Estimates for ideal, clean interfaces

* film of Tc(0001) (P6₃/mmc) on Pt₃Ge₂(001) (Pnma): surrogate r2SCAN+rVV10 interfacial work of separation 3.16 J m⁻²
* Pc Ag2ZnSiS4(010) on P63mc ZnO(10-10): surrogate r2SCAN+rVV10 interfacial work of separation 0.71 J m⁻²
* film of CoGa(110) (Pm3̄m) on Mo(111) (Im3̄m): surrogate r2SCAN+rVV10 interfacial work of separation 3.87 J m⁻²
* film of HfH₂(112) (I4/mmm) on Cu(111) (Fm3̄m): surrogate r2SCAN+rVV10 interfacial work of separation 2.4 J m⁻²
* film of ScRh₃(111) (Pm3̄m) on Ta₃AlC₂(0001) (P6₃/mmc): surrogate r2SCAN+rVV10 interfacial work of separation 5.19 J m⁻²
* film of MoO₃(100) (Pnma) on KrF₂(101) (I4/mmm): surrogate r2SCAN+rVV10 interfacial work of separation 0.14 J m⁻²
* film of CdZnTe₂(112) (P4̄m2) [zincblende (110)] on MgCl₂(0001) (P3̄m1): surrogate r2SCAN+rVV10 interfacial work of separation 0.15 J m⁻²
* film of As₂Se₃(010) (P2₁/c) on LuNiSb(110) (F4̄3m): surrogate r2SCAN+rVV10 interfacial work of separation 1.27 J m⁻²